Estimated by a model fitted to DFT

Within estimated HSE06, the complex formed by W substituting for Zr and As substituting for Zr in baddeleyite (ZrO₂) (remark: shallow levels aren't counted) is found to have a transition level below conduction band (0/-1) of 1.37 eV.
Al on In's site next to K on In's site in bixbyite In2O3 (space group Ia-3) was studied in surrogate HSE06, where its binding energy (positive if they attract) (between neutral defects) equals 0.85 eV.